Values estimated by a neural network for possibly hypothetical materials.

Compound  Space group  Case  Method  Remark  Result
Tl₂HgGeBi₃SbSe₁₀  I-42m  -  ML-r2SCANh  -  high-frequency dielectric constant 10.9
UAc₂NaS₆  R3  antisite S on the U sublattice  ML-r2SCAN+rVV10 with HSE06 band edges  further charges may be stable  (0/−1) CTL above the VBM 1.31 eV
Pt(100) [Fm-3m]/Bi₄Te₃(01-15) [R-3m]  -  -  ML-r2SCAN+rVV10 with HSE06 band edges  this method failed a lab check  Schottky barrier height for electrons 0.06 eV
interface between Al₃Zr and a-HfSiO₄  -  -  ML-r2SCAN  a learned potential made the glass  W_sep (unrelaxed) 1.15 J/m2